Surrogate-model predictions for known or invented materials (not calculations)

Within ML-r2SCAN+rVV10, BiMo2N6 (C2/m, monoclinic) is found to have a ΔH_f of -0.1 eV/atom.
CaYAlGeO6 (Ibca) was studied in ML-r2SCAN, where its estimated energy band gap equals 4.3 eV.
Within ML-r2SCAN, amorphous Zr–Fe alloy (74 at.% Zr and 26 at.% Fe) (remark: a learned potential made the glass) is found to have a mass density of 6.8 g cm⁻³.
a-La0.37Nb0.33Hf0.3Ox was studied in ML-r2SCAN with HSE06's shift (remark: a learned potential made the glass; this method failed a lab check), where its estimated optical band gap (Tauc) equals 4.6 eV.
CrAs3S6 (P42mc, tetragonal) was studied in ML-r2SCAN+rVV10, where its estimated energy band gap equals 1.2 eV.
Within ML-r2SCAN+rVV10 with HSE06 band edges, a W(110) coating on LaScO3(010) is found to have an electron barrier height of 2.3 eV.
Within ML-r2SCAN with HSE06's shift, a-Si-B-Al-O-N (cation ratio Si:B:Al = 72:17:11, N/(N+O) = 0.05) (remark: a learned potential made the glass; this method failed a lab check) is found to have an estimated optical band gap (Tauc) of 7.0 eV.
Within ML-r2SCAN+rVV10 with HSE06 band edges, the P6/mmm NdGa2(0001)/Pna21 CdP2(100) contact (remark: this method failed a lab check; 4f levels left out) is found to have an electron barrier height of 0.8 eV.
RbY6Zn7B3O21 (P-1, triclinic) was studied in ML-r2SCAN, where its high-frequency dielectric constant ε_∞ equals 3.5.
Fm-3m Ba2MgWO6(110) on top of R-3m Ba3As2O8(01-12) was studied in ML-r2SCAN+rVV10 with HSE06 band edges, where its valence band offset ΔE_v (positive if lower in Ba3As2O8) equals 0.7 eV.
Within ML-r2SCAN+rVV10, Co(0001) on MoB2(10−14) (rhombohedral MoB2 structure) (remark: this method failed a lab check) is found to have a reversible work per unit area to separate the interface into two free surfaces of 3.9 J m-2.
a-In0.62Hf0.18Sn0.15Al0.05Ox was studied in ML-r2SCAN+rVV10 (remark: a learned potential made the glass), where its mass density equals 7.2 g cm⁻³.
Within ML-r2SCAN+U, Nb3RhN (Cmcm, orthorhombic) (remark: without LO-TO splitting) is found to have a highest phonon wavenumber at q = 0 (without LO–TO splitting) of 582 1/cm.
a film of amorphous TiO2 on Ge was studied in ML-r2SCAN with hybrid band edges (remark: a learned potential made the glass; this method failed a lab check), where its conduction band offset (CBO, barrier for electrons) equals 1.1 eV.
Within ML-r2SCAN+D4, AlTi4N2S (P-6m2, hexagonal) is found to have a bulk modulus of 179 GPa.
Within ML-HSE06 with spin–orbit coupling, Si0.09375Ge0.90625/GaP on In0.625Al0.375As(001) (remark: this method failed a lab check) is found to have a valence band offset ΔE_v (positive if lower in GaP) of 0.6 eV.
Within ML-r2SCAN, SrTi15Zn10In3Si2 (Cm, monoclinic) is found to have an estimated energy band gap of 0.0 eV.
Within ML-r2SCAN, Ca2RuPdSn4 (Amm2, orthorhombic) is found to have a ΔH_f of -0.6 eV/atom.
Ca3CuIn3Sn2 (F-43m, cubic) was studied in ML-HSE06, where its estimated energy band gap equals 0.0 eV.
Within ML-r2SCAN, Hf4Sc3Ta8Ag15 (P21, monoclinic) is found to have a shear modulus G of 46 GPa.
Within ML-r2SCAN with hybrid band edges, a film of amorphous Ti0.6La0.4O1.1N0.47 on 4H-SiC (remark: a learned potential made the glass; this method failed a lab check) is found to have a conduction band offset (CBO, barrier for electrons) of -0.5 eV.
Within ML-r2SCAN, from the Fermi surface, ZnGa (P63/mmc, hexagonal) is found to have an average plasma frequency of 9.1 eV.
Within ML-PBEsol, the (110) surface of Mg4Pd (I41/a) is found to have a γ_surf of 0.9 J m-2.
Ta4Al2Cr3Ag3 (Cmme, orthorhombic) was studied in ML-r2SCAN, where its ΔH_f equals 0.0 eV/atom.
amorphous Sb19Ge9S72 was studied in ML-r2SCAN+D3 (remark: a learned potential made the glass), where its ΔE_f equals -0.1 eV/atom.
AcBrF2 (Cmcm, orthorhombic) was studied in ML-r2SCAN and HSE06, where its static k value equals 10.
The (331) surface of Mn3Pt3W2 (Fm-3m) was studied in ML-r2SCAN, where its workfunction equals 4.5 eV.
Fm-3m Pb(100) grown on F-43m BP(110), lattice match 2 was studied in ML-r2SCAN+rVV10 (remark: this method failed a lab check), where its work per unit area to separate the interface into two free surfaces equals 1.1 J m-2.
Within ML-r2SCAN, a neutral vacant Te site (VTe) in BiTe (bismuth monotelluride) (Pm, monoclinic) (Te-rich) is found to have a defect formation energy of 1.5 eV.
The (100) surface of ZnCd3Se4 (P-43m) (from the bulk band edges) was studied in ML-HSE06, where its IP equals 5.9 eV.
Rb3AuS2 (R-3c, rhombohedral) was studied in ML-r2SCAN and r2SCAN+rVV10, where its static k value equals 6.0.
In2Ti3N3 (I4/mmm, tetragonal) was studied in ML-r2SCAN, where its bulk modulus equals 126 GPa.